Machine-learning estimates, not calculations

We ran estimated HSE on a defect pair of an Al dopant on a Zr site and a Si dopant on a Zr site in ordered Hf0.5Zr0.5O2 [Pc, #7] (alloy in an ordered configuration) (remark: shallow levels aren't counted) and found that its charge-state transition level (0/−1) referenced to the VBM is 1.08 eV.
We ran ML-HSE on a defect pair of a C dopant on an O site and a Ce-on-O antisite defect in ceria (cerium(IV) oxide) [Fm-3m, #225] (remark: shallow levels aren't counted) and found that its charge-state transition level (+3/+1) referenced to the VBM is 2.67 eV.
We ran estimated HSE on a defect pair of a substitutional Ag dopant and a substitutional Al dopant in elemental silicon (Si) (remark: shallow levels aren't counted) and found that its charge-state transition level (0/−1) referenced to the VBM is 0.62 eV.
When a defect pair of a La dopant on a Ga site and a Ga vacancy in monoclinic gallia is calculated with surrogate HSE (remark: shallow levels aren't counted), the charge-state transition level (0/−1) referenced to the VBM is 1.73 eV.
We ran surrogate HSE on Al on Mo's site next to Sb on Mo's site in 2H-MoS2 [P63/mmc] (remark: shallow levels aren't counted) and found that its charge-state transition level (−1/−2) referenced to the VBM is 0.29 eV.
We ran estimated HSE on a defect pair of an Al dopant on a La site and a B dopant on a La site in A-type lanthanum(III) oxide (remark: shallow levels aren't counted) and found that its charge-state transition level (−2/−3) referenced to the VBM is 4.91 eV.
We ran ML-HSE on Ba on Si's site next to a vacancy of Si in α-quartz SiO2 [P3221] (remark: shallow levels aren't counted) and found that its charge-state transition level (−2/−3) referenced to the VBM is 5.35 eV.
We ran ML-predicted HSE on a defect pair of a Ba dopant on a Hf site and a N interstitial in monoclinic hafnium dioxide [P21/c, #14] (remark: shallow levels aren't counted) and found that its charge-state transition level (0/−1) referenced to the VBM is 2.4 eV.